Rough figures, taken from calculations and perturbed at random

crystal  system  method  remark  result
diamond cubic Si  Sb atom occupying a Si site beside S at a Si site  approximate HSE06  -  fixed-charge binding energy for S_Si(0) + Sb_Si(+1) + e⁻ → S_Si–Sb_Si(0) 0.95 eV
α-quartz SiO2  C on O's site next to Ge on Si's site  approximate HSE06  C_O–Ge_Si(+2) has rearranged away from the named sites; C_O–Ge_Si can rearrange into a lower defect  binding energy of the pair in charge state +2 1.51 eV
wurtzite GaN  carbon substituting for gallium next to cadmium on the gallium site  approximate HSE06  -  binding energy (positive if they attract) (C_Ga(+1) + Cd_Ga(0) → C_Ga–Cd_Ga(+1)) 1.57 eV